Formula  Space group  Functional  Electronic permittivity
SrMnWO6  F-43m  ML-HSE  5.5